Machine-learning estimates, not calculations

{"formula": "3C-SiC", "sg": "F-43m", "case": "migration of the vanadium interstitial, neutral", "xc": "ML-r2SCAN meta-GGA", "migration barrier [eV]": 2.38}